Compound	Method	Remark	Schottky barrier Φ_n [eV]
monolayer PtTe2 on Au(111)	ML-r²SCAN+rVV10 with HSE06 band edges	this method failed a lab check	0.74
monolayer MoS2 on Mg(0001)	ML-r²SCAN+rVV10 with HSE06 band edges	this method failed a lab check	0.39
monolayer MoSi2N4 on Sn(100)	ML-r²SCAN+rVV10 with HSE06 band edges	this method failed a lab check	0.44
monolayer BiOI on In(001)	ML-r²SCAN+rVV10 with HSE06 band edges	this method failed a lab check	-0.42
Pd(100)–arsenene monolayer interface	ML-r²SCAN+rVV10 with HSE06 band edges	this method failed a lab check	0.98
Rh(111)–HfS₂ monolayer interface	ML-r²SCAN+rVV10 with HSE06 band edges	this method failed a lab check	0.55
Tl(0001)–ZrNCl monolayer interface	ML-r²SCAN+rVV10 with HSE06 band edges	this method failed a lab check	0.10
TaS₂–α-In₂Se₃ monolayer (tetrahedral In down) interface	ML-r²SCAN+rVV10 with HSE06 band edges	this method failed a lab check	1.38